Surrogate-model predictions

Q: What does estimated r2SCAN+rVV10 give for the tetragonal Nb3Si2(100)/tetragonal CrO2(100) interface?
A: The interfacial work of separation is 3.35 J m⁻².

Task: estimate the estimated r2SCAN+rVV10 result for the orthorhombic PdGe(011)/α-BiTaO4(010) interface (remark: this method failed a lab check: work of separation).
Answer: interfacial work of separation 0.92 J m⁻²

Task: estimate the estimated r2SCAN+rVV10 result for the monoclinic MgV2O6(001)/monoclinic GdNbO4(010) interface.
Answer: interfacial work of separation 0.71 J m⁻²

Q: What does estimated r2SCAN+rVV10 give for the cubic Si(110)/trigonal Pr2O2Se(01-11) interface?
A: The interfacial work of separation is 1.42 J m⁻².

Q: What does estimated r2SCAN+rVV10 give for Fm-3m HgF2(111) on C2/m Y2Si2O7(110)?
A: The interfacial work of separation is 1.51 J m⁻².

Task: estimate the estimated r2SCAN+rVV10 result for I4/m Nb4N5(100) on Pm-3m LiTl(100).
Answer: interfacial work of separation 1.91 J m⁻²

Q: What does estimated r2SCAN+rVV10 give for Pnma Co2Si(101) on R-3m LiPb(10-11)?
A: The interfacial work of separation is 2.28 J m⁻².

Q: What does estimated r2SCAN+rVV10 give for the bcc Na(100)/hexagonal TaS2(0001) interface?
A: The interfacial work of separation is 1.46 J m⁻².

Task: estimate the estimated r2SCAN+rVV10 result for I-42m V3S(110) on P6/mmm SrPd5(0001).
Answer: interfacial work of separation 3.44 J m⁻²

Q: What does estimated r2SCAN+rVV10 give for Pca21 ZrO2(100) on R-3m BaSiF6(10-10)?
A: The interfacial work of separation is 0.76 J m⁻².

Task: estimate the estimated r2SCAN+rVV10 result for Fm-3m LiH(100) on P4/nmm Bi2OS2(001).
Answer: interfacial work of separation 0.35 J m⁻²

Task: estimate the estimated r2SCAN+rVV10 result for the monoclinic Pt3Si(10-1)/cubic Ge(110) interface (remark: this method failed a lab check: work of separation).
Answer: interfacial work of separation 2.66 J m⁻²